Estimates, from a fitted model

Each compound, then its ML-estimated thermal conductivity [W/(cm K)]
Ce1 O1 Se1 Zn1 is 0.0213
La₁.₉₆Ce₀.₀₄NiSb is 0.0122
I1 Mg2 N9 Si6 is 0.103
Ni₀.₉₇Ge₀.₀₃ is 1.01
OPdNb is 0.130
CdGe₀.₉₇Si₀.₀₃P₂ (I4̄2d) is 0.082
Ni1 S6 Ta2 is 0.084
Ca₀.₉₇Cu₀.₀₃SiO₃ is 0.0395
Si₀.₉₆Ge₀.₀₄O₂ is 0.0491
Cu₃NbS₃.₄₁Se₀.₅₉ is 0.0282
Cr1 O6 Pr3 is 0.0246
As1 Cu1 Y1 is 0.0283
Ba1 O6 Pb1 W1 (P312) is 0.0275
Be1 Sb1 (Pbca) is 0.135
Ce₀.₉₃Nd₀.₀₇O₁.₉ is 0.088
Si7 Tl1 is 0.132